Estimated by a model fitted to DFT

formula & method & remark & work of separation [J/m²] \\
\hline
Pnma NiGe(001) on I-42m NiSi3P4(100) & ML-estimated r²SCAN+rVV10 & this method failed a lab check: work of separation & 2 \\
NaCl(110)–Ag(111) interface & ML-estimated r²SCAN+rVV10 & this method failed a lab check: a work of adhesion's change between two substrates & 0.5 \\
I4/m Nb5Se4(110) on I4/mcm Ni2B(110) & ML-estimated r²SCAN+rVV10 & - & 2.4 \\
cubic Li(110) grown on hexagonal Hf$_5$Ge$_3$(10$\bar{1}$0) & ML-estimated r²SCAN+rVV10 & - & 2 \\
cubic GaAs(110) grown on orthorhombic NaMgF$_3$(010) & ML-estimated r²SCAN+rVV10 & - & 0.3 \\
Pm-3m FeNi3(111) on P63/mmc Ti3Al(0001) & ML-estimated r²SCAN+rVV10 & - & 4.9 \\
Ti-terminated Ti$_3$SiC$_2$(0001)–Nb(110) interface & ML-estimated r²SCAN+rVV10 & this method has passed no lab check, and failed one on pairs that react & 4.4 \\
tetragonal CdSnP$_2$(110) grown on trigonal MgI$_2$(0001) & ML-estimated r²SCAN+rVV10 & - & 0.2 \\
orthorhombic Ru$_2$Si(100) grown on hexagonal Ti$_3$SiC$_2$(0001) & ML-estimated r²SCAN+rVV10 & - & 5.5 \\
Pmmn CrSBr(001) on I4/mmm CsAuCl3(001) & ML-estimated r²SCAN+rVV10 & - & 0.1 \\
P-3m1 Sc2C(01-11) on P6/mmm YbSi2(11-20) & ML-estimated r²SCAN+rVV10 & - & 1.8 \\
Al(111) on TaN-ended TaN(11−21) (ε-TaN structure) & ML-estimated r²SCAN+rVV10 & this method has passed no lab check, and failed one on pairs that react & 2.5 \\
cubic Au(100) grown on hexagonal VB$_2$(10$\bar{1}$2) & ML-estimated r²SCAN+rVV10 & - & 3.4 \\
hexagonal ScTe(10$\bar{1}$0) grown on tetragonal Fe$_2$B(101) & ML-estimated r²SCAN+rVV10 & - & 1.2 \\
tetragonal Mn$_2$Au(001) grown on cubic HfRu(111) & ML-estimated r²SCAN+rVV10 & - & 4 \\
trigonal PdTe$_2$(0001) grown on tetragonal BaTiO$_3$(100) & ML-estimated r²SCAN+rVV10 & this method failed a lab check: work of separation & 0.5 \\
orthorhombic Ru$_5$Si$_3$(010) grown on hexagonal YCu$_5$(10$\bar{1}$0) & ML-estimated r²SCAN+rVV10 & - & 3.9 \\
P-31c Ti6O(0001) on Pm-3m YbHg(100) & ML-estimated r²SCAN+rVV10 & - & 2.9 \\
monoclinic Nb$_2$O$_5$(100) grown on orthorhombic ZnAs(001) & ML-estimated r²SCAN+rVV10 & - & 0.6 \\
P-4m2 AlGaAs2(100) [zincblende (110)] on F-43m GaP(110) & ML-estimated r²SCAN+rVV10 & - & 2.1 \\
P63/mmc Sr(10-10) on Fd-3m LiZn(111) & ML-estimated r²SCAN+rVV10 & - & 0.9 \\
hexagonal Zr(0001) grown on trigonal CaMg$_2$Bi$_2$(0001) & ML-estimated r²SCAN+rVV10 & this method failed a lab check: work of separation & 1.7 \\
cubic TbHg(100) grown on cubic Cu$_3$Au(110) & ML-estimated r²SCAN+rVV10 & - & 3.3 \\
cubic GaSb(110) grown on hexagonal K$_3$Bi(10$\bar{1}$0) & ML-estimated r²SCAN+rVV10 & - & 0.4 \\
Pm-3m TbMg(100) on P42/n Nb3Si(100) & ML-estimated r²SCAN+rVV10 & - & 3.1 \\
cubic CsF(100) grown on rhombohedral AgScO$_2$(01$\bar{1}$2) & ML-estimated r²SCAN+rVV10 & - & 0.6 \\
orthorhombic Nb$_3$B$_4$(001) grown on tetragonal BaSe$_3$(001) & ML-estimated r²SCAN+rVV10 & this method failed a lab check: work of separation & 2.9 \\
tetragonal Mo$_3$B$_2$(110) grown on orthorhombic SrH$_2$(011) & ML-estimated r²SCAN+rVV10 & this method failed a lab check: work of separation & 1.9 \\
cubic Al(100) grown on monoclinic Nb$_2$O$_5$(100) & ML-estimated r²SCAN+rVV10 & this method failed a lab check: work of separation & 1.2 \\
Fm-3m NiSi2(110) on I4/mcm Pt3Ge(101) & ML-estimated r²SCAN+rVV10 & - & 3.2 \\
tetragonal WB(001) grown on rhombohedral CaGa$_2$As$_2$(11$\bar{2}$0) & ML-estimated r²SCAN+rVV10 & this method failed a lab check: work of separation & 1.8 \\
CaF$_2$(110)–Ni(001) interface & ML-estimated r²SCAN+rVV10 & this method failed a lab check: a work of adhesion's change between two substrates & 0.7 \\